Calculated results with some random noise added

According to approximate HSE06, N at a site normally held by O and Ga at a site normally held by Si side by side in α-quartz SiO2 (space group P3221) has a transition level above valence band (0/-1) of 3.41 eV.
At the approximate HSE06 level, C vacancy in 4H-SiC shows a transition level above valence band (0/-1) of 2.57 eV.
According to approximate HSE06, Ge on La's site next to interstitial O in hexagonal La2O3 (remark: the host may rearrange around Ge_La–O_i(-3); some electrons of Ge_La–O_i(-5) may be the host's own; the host may rearrange around Ge_La–O_i(-5)) has a -3/-5 ionization level above the VBM of 5.22 eV.
At the approximate HSE06 level, interstitial N directly beside B occupying one Ga site in hexagonal GaN shows a E(0/-1) − E_VBM of 2.73 eV.
At the approximate HSE06 level, the F_O-Si_Hf pair in HfSiO4 (space group I41/amd) (remark: F_O–Si_Hf(-5) can rearrange into a lower defect; some electrons of F_O–Si_Hf(-5) may be the host's own; F_O–Si_Hf(-5) may not be converged) shows a (-1/-5) level measured from the valence band maximum of 6.32 eV.